Estimated by a model fitted to DFT

o-HfO2 (Pca2_1, No. 29), O-site C next to Hf-site Li; ML-predicted HSE06; binding energy (positive if they attract) (C_O(+2) + Li_Hf(-3) → C_O–Li_Hf(-1)): 2.52 eV
corundum (Al2O3), Mn interstitial defect next to a vanadium interstitial defect; surrogate HSE06; binding energy (positive if they attract) (Mn_i(+1) + vanadium_i(+1) → Mn_i–vanadium_i(+2)): 0.84 eV
Ga1 In1 O4 Zn1 (P2/m, No. 10), Ga-site Ti next to a Fe interstitial defect, an ordered alloy; ML-predicted HSE06; binding energy (positive if they attract) (Ti_Ga(+1) + Fe_i(+2) → Ti_Ga–Fe_i(+3)): -0.63 eV
ordered Hf0.5Zr0.5O2 (Pc, No. 7), Hf-site Y next to a Cr interstitial defect, an ordered alloy; estimated HSE06 (remark: shallow levels aren't counted); transition level below conduction band (+2/+1): 3.3 eV
zircon-type ZrSiO4, interstitial Sn diffusion, q=0; estimated r²SCAN; migration barrier: 0.48 eV
monoclinic ZrO2, Zr-site Si next to Zr-site W; estimated HSE06 (remark: shallow levels aren't counted); transition level above valence band (+1/0): 3.73 eV
4H-SiC (P63mc), Al on C's site next to interstitial K; ML-predicted HSE06; binding energy (positive if they attract) (Al_C(+1) + K_i(+1) → Al_C–K_i(+2)): 0.15 eV
cubic BAs (F-43m), O on As's site next to interstitial K; ML-predicted HSE06; binding energy (positive if they attract) (O_As(0) + K_i(+1) → O_As–K_i(+1)): 0.65 eV
tetragonal SnO, V_O-mediated S_O diffusion, q=0; surrogate HSE06; migration barrier: 2.2 eV
2H-WSe2, W-site Ga next to W-site Mo; estimated HSE06; binding energy (positive if they attract) (Ga_W(-1) + Mo_W(0) → Ga_W–Mo_W(-1)): -0.11 eV
anatase TiO2 (I41/amd), F on O's site next to interstitial Be; ML-HSE06; binding energy (positive if they attract) (F_O(+1) + Be_i(+2) → F_O–Be_i(+3)): -0.23 eV
zinc-blende CdTe, Cd-site Ga next to a vanadium interstitial defect; estimated HSE06; binding energy (positive if they attract) (between neutral defects): 0.26 eV
SrTiO3 (I4/mcm), F migration by the vacancy mechanism, tetragonal, on O's site, paired with a vacancy of O, charge +3; estimated r²SCAN; migration barrier: 0.63 eV
β-Ga2O3 (C2/m, No. 12), Ga-site Li next to a Ga-site vacancy; estimated HSE06 (remark: shallow levels aren't counted); transition level above valence band (-4/-5): 3.01 eV
2H-MoS2 (P63/mmc), Ge on Mo's site next to interstitial Cu; ML-HSE06; binding energy (positive if they attract) (Fermi level at mid-gap): 1.19 eV
quartz (SiO2) (P3_221, No. 154), Si-site Nb next to a Be interstitial defect; ML-predicted HSE06; binding energy (positive if they attract) (Nb_Si(+1) + Be_i(0) → Nb_Si–Be_i(+1)): 3.05 eV
wurtzite GaN, N-site Te next to a N-site vacancy; ML-estimated HSE06; binding energy (positive if they attract) (Te_N(+1) + v_N(0) → Te_N–v_N(+1)): 1.05 eV
2H-WS2 (P63/mmc), N on S's site next to Sn on W's site; estimated HSE06 (remark: shallow levels aren't counted); transition level above valence band (-1/-2): 0.7 eV
wurtzite AlN (P63mc), Ca on Al's site next to interstitial Na; ML-estimated HSE06; binding energy (positive if they attract) (between neutral defects): 5.36 eV
cubic diamond (C), Mg substitutional next to a Te substitutional; ML-predicted HSE06; binding energy (positive if they attract) (Fermi level at the conduction band's bottom): 2.16 eV
bixbyite In2O3 (Ia-3, No. 206), In-site Ag next to In-site Mo; ML-estimated HSE06; binding energy (positive if they attract) (Ag_In(0) + Mo_In(+3) → Ag_In–Mo_In(+3)): 0.47 eV
hexagonal La2O3 (P-3m1), C on O's site next to Te on O's site; surrogate HSE06; binding energy (positive if they attract) (C_O(+2) + Te_O(0) → C_O–Te_O(+2)): 1.6 eV
CuAu-I ordered In0.5Ga0.5As, Ga-site Al next to Ga-site Mg, an ordered alloy; ML-estimated HSE06; binding energy (positive if they attract) (between neutral defects): -0.03 eV
ZB GaAs, Ga-site Mg next to a Cl interstitial defect; ML-HSE06; binding energy (positive if they attract) (Mg_Ga(-1) + Cl_i(+1) → Mg_Ga–Cl_i(0)): 0.77 eV
zinc-blende GaSb, interstitial vanadium diffusion, q=+1; surrogate r²SCAN; migration barrier: 0.71 eV
diamond-cubic Si, V_Si-mediated C_Si diffusion, q=0; estimated r²SCAN; migration barrier: 2.52 eV